A fitted model's guesses for real and hypothetical materials:

We ran ML-DFT-r2SCAN on Sc2MgCu2 in P4/mbm and found that its Re εr at 633 nm wavelength is -7.

We ran ML-DFT-r2SCAN on Cu1 In3 in R-3m, No. 166 and found that its Re εr at 633 nm wavelength is -32.

We ran ML-DFT-r2SCAN on Nb14 Zn1 Zr1 in Cmmm, No. 65 and found that its Re εr at 633 nm wavelength is -10.

We ran ML-DFT-r2SCAN on Ag1 Cu1 Ir1 Si2 in I-4m2, No. 119 and found that its Re εr at 633 nm wavelength is -4.

When Fe4 Ge4 Lu3 in Immm, No. 71 is calculated with ML-DFT-r2SCAN, the Re εr at 633 nm wavelength is 4.

We ran ML-DFT-r2SCAN on C1 In2 N1 U4 in C2, No. 5 and found that its Re εr at 633 nm wavelength is 1.

We ran ML-DFT-r2SCAN on Al2 In5 in P-1, No. 2 and found that its Re εr at 633 nm wavelength is -42.

We ran ML-r²SCAN+rVV10 on BaZn2Bi2 in P-3m1 and found that its Re εr at 633 nm wavelength is 18.

When B2 Rh7 Sn3 in Cmmm, No. 65 is calculated with ML-DFT-r2SCAN, the Re εr at 633 nm wavelength is 0.

When Au4 In2 Ni8 Pd4 Rh1 in P2, No. 3 is calculated with ML-DFT-r2SCAN, the Re εr at 633 nm wavelength is -9.

We ran ML-DFT-r2SCAN on Ga1 Y6 Zn5 in Cmmm, No. 65 and found that its Re εr at 633 nm wavelength is 2.

We ran ML-DFT-r2SCAN on Mn17 Ru12 in I-43m, No. 217 and found that its Re εr at 633 nm wavelength is 1.

When NbRu5Al2 in I4/mmm is calculated with ML-DFT-r2SCAN, the Re εr at 633 nm wavelength is 6.

When B5 Ce1 Ga2 in Immm, No. 71 is calculated with ML-DFT-r2SCAN, the Re εr at 633 nm wavelength is 0.

We ran ML-DFT-r2SCAN on Mo3 Pd2 Y3 in P-62m, No. 189 and found that its Re εr at 633 nm wavelength is -1.

We ran ML-DFT-r2SCAN on ZrTiCo11 in Imm2 and found that its Re εr at 633 nm wavelength is -4.